Calculated results with some random noise added

When P_int, q = -1 in AlN (wurtzite) is calculated with approximate r2SCAN, the rate-limiting migration barrier (in all three dimensions) is 1.36 eV.
When vacancy-mediated In diffusion in Ru in P63/mmc (hcp, on Ru's site, paired with a vacancy of Ru) is calculated with approximate r2SCAN, the activation energy for migration (in all three dimensions) is 2.77 eV.
When Al on Ag moving with a neighbouring V_Ag in fcc Ag is calculated with approximate r2SCAN, the migration energy (in all three dimensions) is 0.11 eV.
We ran approximate r2SCAN on Ta_i carrying total charge +2 in BN (hexagonal, unpaired electrons: 3) and found that its migration barrier (within the (0 0 1) plane) is 1.67 eV.
When Ga-site La with an adjacent Ga vacancy carrying total charge -3 in wurtzite GaN is calculated with approximate HSE06, the migration energy (within the (0 0 1) plane) is 3.17 eV.
We ran approximate r2SCAN on chlorine migration by the vacancy mechanism in CdTe in F-43m (zinc-blende, on Te's site, paired with a vacancy of Te, charge +1) (remark: The lowest form's or the saddle's largest moves, in the smaller cell and then in HSE06, add up to over 0.8 Å, so HSE06's value is less sure) and found that its activation energy for migration (in all three dimensions) is 1.7 eV.
We ran approximate HSE06 on Ti interstitial with charge +2 in Hf0.5Zr0.5O2 in hafnia's polar orthorhombic form, with Hf and Zr in alternate (001) planes (unpaired electrons: 2) (remark: r2SCAN's barrier changed by +0.37 eV from the smaller supercell to the larger, so it may not be converged in the cell's size; If the spin changes on the way, to 0 unpaired electrons, the barrier in r2SCAN could be as low as 2.49 eV; If the spin changes on the way, to 0 unpaired electrons, the barrier in HSE06 could be as low as 2.69 eV) and found that its hopping barrier for long-range diffusion (along [1 0 0]) is 2.93 eV.
We ran approximate HSE06 on interstitial Ru atoms, q = 0 in ZnSe (zinc-blende, unpaired electrons: 2) and found that its migration barrier (in all three dimensions) is 0.97 eV.
When W(Ti) diffusing via V(Ti), q = -2 in TiO2 in I41/amd (anatase) is calculated with approximate r2SCAN, the kinetic barrier to long-range diffusion (along [1 0 0]) is 2.39 eV.
We ran approximate HSE06 on Ti atom at an interstitial site, q = +2 in YF3 (orthorhombic, unpaired electrons: 2) and found that its rate-limiting migration barrier (along [0 1 0]) is 1.03 eV.
When vacancy-mediated Mn diffusion in Mo in Im-3m (bcc, on Mo's site, paired with a vacancy of Mo) is calculated with approximate r2SCAN, the long-range migration barrier (in all three dimensions) is 1.45 eV.
When O in interstitial configuration in fcc Au is calculated with approximate r2SCAN, the kinetic barrier to long-range diffusion (in all three dimensions) is 0.86 eV.
When Ti(i) in the +1 charge state in BAs (zinc-blende, unpaired electrons: 3) is calculated with approximate r2SCAN (remark: If the spin changes on the way, to 1 unpaired electrons, the barrier in r2SCAN could be as low as 2.75 eV; If the spin changes on the way, to 1 unpaired electrons, the barrier in HSE06 could be as low as 2.76 eV), the activation energy for migration (in all three dimensions) is 3.35 eV.
We ran approximate r2SCAN on Li migration by the interstitial mechanism in WSe2 in P63/mmc (bulk 2H, charge +1) and found that its hopping barrier for long-range diffusion (within the (0 0 1) plane) is 0.32 eV.
We ran approximate r2SCAN on the Bi_Si–V_Si complex in charge state -2 in SiC (4H, unpaired electrons: 1) and found that its kinetic barrier to long-range diffusion (within the (0 0 1) plane) is 2.82 eV.
When diffusing Ru interstitials in the 0 charge state in GaP (zinc-blende, unpaired electrons: 2) is calculated with approximate HSE06, the migration energy (in all three dimensions) is 0.42 eV.
When Si(i) in the +2 charge state in GeO2 (rutile) is calculated with approximate r2SCAN (remark: At the lowest form or the saddle a carrier is only weakly bound, and spreads over much of the supercell), the migration barrier (along [0 0 1]) is 1.84 eV.
We ran approximate r²SCAN on vacancy-mediated vanadium diffusion on the W sublattice in bcc wolfram and found that its migration barrier (in all three dimensions) is 2.12 eV.
We ran approximate r2SCAN on Mg(Zn) diffusing via V(Zn) in charge state -2 in zinc-blende ZnS and found that its rate-limiting migration barrier (in all three dimensions) is 1.05 eV.
We ran approximate r2SCAN on substitutional Ge on the Ti sublattice diffusing with a Ti vacancy in TiC in Fm-3m (rock-salt) (remark: The search reached its limit of time before it had tried every likely hop, so a lower path is likelier than usual; The C atoms round a vacancy of Ti can bond to each other in many ways, of which a search meets only some) and found that its migration energy (in all three dimensions) is 3.95 eV.
We ran approximate r2SCAN on vacancy-mediated C diffusion in Al2O3 in C2/m (θ-phase, on O's site, paired with a vacancy of O, charge 0) (remark: r2SCAN's barrier changed by +0.39 eV from the smaller supercell to the larger, so it may not be converged in the cell's size) and found that its hopping barrier for long-range diffusion (along [0 1 0]) is 4 eV.
When mobile interstitial Pt with charge 0 in diamond is calculated with approximate HSE06, the migration enthalpy (in all three dimensions) is 4.23 eV.
We ran approximate HSE06 on Sn(i) carrying total charge +2 in MoS2 in P63/mmc (bulk 2H) (remark: r2SCAN's barrier changed by -0.30 eV from the smaller supercell to the larger, so it may not be converged in the cell's size) and found that its activation energy for migration (within the (0 0 1) plane) is 1.23 eV.
When B interstitial, q = -1 in Si2N2O (orthorhombic) is calculated with approximate HSE06, the migration energy (within the (0 0 1) plane) is 3.78 eV.
We ran approximate r2SCAN on migration of interstitial B in ZnO in P63mc (wurtzite, charge +3) and found that its long-range migration barrier (within the (0 0 1) plane) is 0.44 eV.
We ran approximate r2SCAN on Ca(i) [+2] in AlAs (zinc-blende) and found that its hopping barrier for long-range diffusion (in all three dimensions) is 1.91 eV.
When diffusing Pd interstitials with charge 0 in LaAlO3 in R-3c (rhombohedral) is calculated with approximate HSE06, the activation energy for migration (in all three dimensions) is 0.92 eV.
When Si on Rh moving with a neighbouring V_Rh in fcc Rh is calculated with approximate r2SCAN, the migration barrier (in all three dimensions) is 0.82 eV.
When Sn(Y) diffusing via V(Y) in the -2 charge state in YOF in R-3m (rhombohedral) is calculated with approximate HSE06, the migration energy (within the (0 0 1) plane) is 3.56 eV.
When interstitial Br atoms [+1] in litharge-type SnO is calculated with approximate r2SCAN, the migration enthalpy (within the (0 0 1) plane) is 0.86 eV.
We ran approximate HSE06 on interstitial P in charge state +5 in HfO2 (monoclinic) and found that its diffusion barrier (within the (1 0 0) plane) is 2.41 eV.
When mobile interstitial F with charge -1 in ZrO2 (monoclinic) is calculated with approximate r2SCAN (remark: The lowest form's or the saddle's largest moves, in the smaller cell and then in HSE06, add up to over 0.8 Å, so HSE06's value is less sure), the migration barrier (within the (1 0 0) plane) is 1.46 eV.